# Output of a DFT surrogate for real and hypothetical materials (not first-principles results)

Formula & Space group & Case & Functional & Remark & Result \\
\hline
PbNa$_{4}$O$_{4}$ & P$\bar{1}$ & strontium substitutional on sodium, at the defect's most favorable μ limit & ML-r²SCAN with HSE06 band edges & further charges may be stable & energy of defect formation with the Fermi level at the gap centre -0.13 eV \\
NaF (100)/Ba$_{4}$P$_{2}$O (001) [I4/mmm] & - & - & ML-r²SCAN+rVV10 with HSE06 band edges & - & valence band offset (film relative to the substrate) -5.57 eV \\
P63/mmc WSe2(0001) on R-3 SbI3(10-11), fit 2 & - & - & ML-r²SCAN+rVV10 & this method failed a lab check & interface separation energy 0.20 J m-2 \\
Ge (111) covered by Hf$_{2}$Au & - & - & ML-r²SCAN with HSE06 band edges & this method failed a lab check & Φ$_{Bn}$ 0.46 eV \\
BaY2SiO3N2 & I4cm & - & ML-DD-r²SCANH with spin-orbit coupling & - & predicted E$_{g}$ 4.35 eV \\
Ti (0001) in contact with Si-terminated W$_{5}$Si$_{3}$ (110) (W5Si3 structure) & - & - & ML-r²SCAN+rVV10 & this method failed a lab check & work of interfacial separation per unit area 4.54 J m-2 \\
AlCuSi$_{2}$O$_{6}$ & C2/c & - & ML-r2SCAN & - & high-frequency dielectric constant 2.94 \\
Mn$_{5}$Si & P$\bar{3}$m1 & (01$\bar{1}$1) face & ML-r2SCAN & - & work function Φ 3.84 eV \\
amorphous Si0.9Sr0.1O1.9 on monolayer WSe2 & - & - & ML-r²SCAN with hybrid band edges & a learned potential made the glass; this method failed a lab check & conduction band offset (insulator relative to the semiconductor) 2.09 eV \\
R-3m KLuS2(10-14) on F-43m SiC(110) & - & - & ML-r²SCAN+rVV10 with HSE06 band edges & - & valence band offset (film relative to the substrate) -0.48 eV \\
Si0.8125Ge0.1875/Si0.90625Ge0.09375 on Ge(001) & - & - & ML-HSE06+SOC & this method failed a lab check & valence band offset (first layer relative to the second layer) 0.04 eV \\
GaAg$_{2}$TlSe$_{4}$ & I$\bar{4}$ & - & ML-r2SCAN & - & predicted E$_{g}$ 0.09 eV \\